Ta2Mn3 [P4/mmm]
functional: ML-DFT (r2SCAN)
width of the hyperbolic region: 0.000 eV

Y3Ca3PdSn2 [P-62m]
functional: ML-DFT (r2SCAN)
width of the hyperbolic region: 0.000 eV